Properties predicted by machine learning for real and hypothetical materials (not calculations).

ML-DD-RSH-CAM run on yttrium tungsten oxide (Y6WO12) (R-3), H at an interstitial site (remark: further charges may be stable) finished: (+1/0) charge transition level above the VBM = 4.3 eV
ML-r2SCAN with HSE06 band edges run on Sr3O2(SO4) (P-1), vacancy on the O sublattice (remark: further charges may be stable) finished: (+1/0) charge transition level above the VBM = 3.1 eV
ML-HSE run on Cu2ZnSiTe4 (I-42m), Mg on Cu's site (remark: further charges may be stable) finished: (+1/0) charge transition level above the VBM = 1.0 eV
ML-HSE run on zinc beryllium selenide (ZnBeSe2) (Pna2_1), substitutional Si impurity at the Be site (remark: further charges may be stable) finished: (+1/0) charge transition level above the VBM = 2.0 eV
ML-HSE run on Ca2TiSnSi2O10 (P-1), substitutional Y impurity at the Ca site (remark: further charges may be stable) finished: (+1/0) charge transition level above the VBM = 3.9 eV
ML-HSE run on Ag2CdZn3Ga2S8 (P1), substitutional Al impurity at the Zn site (remark: further charges may be stable) finished: (+1/0) charge transition level above the VBM = 2.7 eV
ML-r2SCAN+rVV10 with HSE06 band edges run on Pb(OH)Cl (C2/m), substitutional Se impurity at the O site (remark: further charges may be stable) finished: (+1/0) charge transition level above the VBM = 1.0 eV
ML-r2SCAN with HSE06 band edges run on gallium tantalum oxide (GaTaO4) (C2/m), interstitial Ta (remark: further charges may be stable) finished: (+1/0) charge transition level above the VBM = 4.5 eV